ML estimates for materials that may not exist (not simulated directly).

[ML-r²SCAN] tetragonal TlCu7S4 (space group P4/n, tetragonal), temperature: 300: κL (avg., isotopically pure, 300 K, r2SCAN-BTE) = 0.5 W/m-K
[ML-r²SCAN] tetragonal ScSF (space group P4/nmm, tetragonal), absolute temperature 300 K: isotope-pure lattice thermal conductivity (LTC) = 6 W/m-K
[ML-r²SCAN+rVV10] P63/mmc MoS2(0001) on Cmc21 Rb2Se3(010) (remark: this method failed a lab check): work of separation W_sep = 0.3 J/m^2
[ML-r²SCAN] ScHfGe2 (space group Amm2): Drude plasma energy ħΩ_p = 3.7 eV